Estimates, from a fitted model

Near room temperature, the ML-estimated band gap of Nb₂Rb₃AsS₁₁ is 2.2 electron-volts.
Does anyone have the ML-estimated Youngs modulus of NdBeNi4 handy?
It's 160 GPa.
For comparison, ZnCs₂Se₂ has an ML-estimated energy gap of 3.80 eV.
Panel (b): CsZnF3, room-temperature ML-estimated index n 1.55.
Recall: the ML-estimated Debye characteristic temperature of CeTiNb is 161 K.
AlPb₃O is associated with an ML-estimated average atomic volume of 24.5 Å³ per atom.
As for Y0.75Ca0.25, its ML-estimated melting temperature is 1152 K.
Product: Ta₂Hf₃Ba₇N₁₂
ML-estimated band gap: 1.94 eV